ML estimates for real and hypothetical materials (not simulated directly)

[ML-r2SCAN+rVV10 with HSE06 band edges] Mo(110) on an ilmenite-type MgTiO3(10−14) substrate: electron barrier = 0.91 eV
[ML-r2SCAN+rVV10 with HSE06 band edges] Ir(001) on a B-type pentoxide-type Nb2O5(111) substrate: electron barrier = 0.90 eV
[ML-r2SCAN+rVV10 with HSE06 band edges] Cr(110) on a Ga2O3(0001) (corundum type) substrate: electron barrier = 1.03 eV
[ML-r2SCAN+rVV10 with HSE06 band edges] TiN(001) on Al2O3(100) (β-gallia structure): electron barrier = 1.46 eV
[ML-r2SCAN+rVV10 with HSE06 band edges] Pt(001) on a scheelite-type BaWO4(001) substrate: electron barrier = 2.78 eV
[ML-r2SCAN+rVV10 with HSE06 band edges] Cu(001) on LaGaO3(120) (orthorhombic perovskite structure): electron barrier = 2.34 eV
[ML-r2SCAN+rVV10 with HSE06 band edges] Ga(010) on a rock salt-type SrO(110) substrate: electron barrier = 1.26 eV
[ML-r2SCAN+rVV10 with HSE06 band edges] Ta(110) on a scheelite-type CaWO4(112) substrate: electron barrier = 1.12 eV
[ML-r2SCAN+rVV10 with HSE06 band edges] Os(0001) on a GeO2(0001) (quartz type) substrate: electron barrier = 0.94 eV
[ML-r2SCAN+rVV10 with HSE06 band edges] CuZn(110) on a rock salt-type KCl(110) substrate: electron barrier = 2.99 eV
[ML-r2SCAN+rVV10 with HSE06 band edges] Cu(001) on Ta3N5(011) (pseudobrookite structure): electron barrier = 0.12 eV
[ML-r2SCAN+rVV10 with HSE06 band edges] NiAl(110) on a wurtzite-type ZnO(10−10) substrate: electron barrier = -0.05 eV
[ML-r2SCAN+rVV10 with HSE06 band edges] Cr(110) on a rock salt-type BaO(110) substrate: electron barrier = -0.07 eV
[ML-r2SCAN+rVV10 with HSE06 band edges] AgMg(110) on In2O3(110) (bixbyite structure): electron barrier = -0.33 eV
[ML-r2SCAN+rVV10 with HSE06 band edges] Pd(111) on GaN(11−20) (wurtzite structure): electron barrier = 1.61 eV
[ML-r2SCAN+rVV10 with HSE06 band edges] Al(111) on a rhombohedral trifluoride-type AlF3(11−20) substrate: electron barrier = 1.41 eV
[ML-r2SCAN+rVV10 with HSE06 band edges] Ru(0001) on an orthorhombic perovskite-type NaTaO3(010) substrate: electron barrier = 0.47 eV
[ML-r2SCAN+rVV10 with HSE06 band edges] CoAl(110) on a fluorite-type PbF2(111) substrate: electron barrier = 2.24 eV
[ML-r2SCAN+rVV10 with HSE06 band edges] Pt(111) on a TiO2(001) (anatase type) substrate: electron barrier = 0.76 eV
[ML-r2SCAN+rVV10 with HSE06 band edges] Ce(001) on an In2O3(01−12) (corundum type) substrate: electron barrier = -0.73 eV
[ML-r2SCAN+rVV10 with HSE06 band edges] TiN(001) on a cubic perovskite-type KMgF3(110) substrate: electron barrier = 1.99 eV
[ML-r2SCAN+rVV10 with HSE06 band edges] Cu(111) on a rock salt-type MgO(001) substrate: electron barrier = 3.74 eV
[ML-r2SCAN+rVV10 with HSE06 band edges] CoAl(110) on a B-type pentoxide-type Nb2O5(110) substrate: electron barrier = 0.72 eV
[ML-r2SCAN+rVV10 with HSE06 band edges] CuPd(110) on a thortveitite-type Y2Si2O7(110) substrate: electron barrier = 2.90 eV